However they are worded, all statements below give machine-learned estimates of the named method's results, not calculations or measurements. Some random noise has been added.

The table lists the ML-estimated HSE06 defect-pair binding energy for Se at a site normally held by Mo and the Se-on-Mo substitution side by side in monolayer MoTe2 (remark: all defects neutral) as 0.84 eV.
Turning to a single P atom replacing O adjacent to one B atom in an interstitial position in Hf0.5Zr0.5O2 in hafnia's polar orthorhombic form, with Hf and Zr in alternate (001) planes, the ML-estimated HSE06 neutral binding energy (referenced to the two isolated neutral defects, positive if pairing is favoured) amounts to about 3.51 eV.
We consider Nb at an interstitial site with Ti at a site normally held by Zr as its nearest neighbour in zircon, ZrSiO4, for which the ML-estimated HSE06 neutral complex binding energy is 2.31 eV.
The ML-estimated HSE06 functional places the pair stabilization energy (energy saved by combining two neutral defects into a neutral complex) for a single C interstitial with a single Ni interstitial as its nearest neighbour in zinc-blende ZnS at 3.38 eV.
For SnO2 containing substitutional Cu on the Sn site and an interstitial Na atom as nearest neighbours, ML-estimated HSE06 gives the neutral-pair binding energy as 2.87 eV.
In ML-estimated HSE06, the defect binding energy (pair and separate parts all uncharged, positive means bound) associated with As on the O sublattice adjacent to one Ag atom in an interstitial position in SnO2 is 1.3 eV.
Q: What is the ML-estimated HSE06 pair binding energy (neutral charge states, negative if unbound) for the first-neighbour pair formed by the Mo_i defect and the As_P substitutional defect in InP (F-43m)? A: about 0.5 eV.
Note on Sn on the Ga sublattice directly beside an interstitial Sc atom in zinc-blende GaSb: neutral binding energy (referenced to the two isolated neutral defects, positive if pairing is favoured) with ML-estimated HSE06 is about 0.2 eV.
The ML-estimated HSE06 prediction for the pair binding energy (neutral charge states, negative if unbound) of the first-neighbour pair formed by S substituting for O and a single Si atom replacing O in rhombohedral LaAlO3 is 0.68 eV.
When substitutional As on the P site in the first coordination shell of interstitial Mo in zinc-blende InP is treated with ML-estimated HSE06, the binding energy (neutral pair relative to its separate neutral parts, positive if bound) is 0.4 eV.
If ML-estimated HSE06 is used for interstitial Ti taken up by a vacancy on the O sublattice in HfSiO4 (I41/amd), the resulting pairing energy (isolated neutral defects minus neutral pair, positive if bound) is 2.81 eV.
The predicted binding energy (neutral pair relative to its separate neutral parts, positive if bound) for a single Zr vacancy with a single Ga atom replacing Si as its nearest neighbour in ZrSiO4, using ML-estimated HSE06, is about -0.2 eV.
In ML-estimated HSE06, the pair binding energy (neutral charge states, negative if unbound) associated with the nearest-neighbour configuration of Se occupying one O site and an interstitial Nb atom in ZrO2 is 0.0 eV.
The ML-estimated HSE06 functional places the pairing energy (isolated neutral defects minus neutral pair, positive if bound) for substitutional Pt on the Zr site with an empty O lattice site as its nearest neighbour in ZrO2 (P21/c) at 4.6 eV.
For the pair dissociation energy (energy needed to split the neutral pair into isolated neutral defects) for rock-salt MgO containing the Sn_Mg substitutional defect and Sn at a site normally held by Mg as nearest neighbours, the ML-estimated HSE06 value is 1.27 eV.
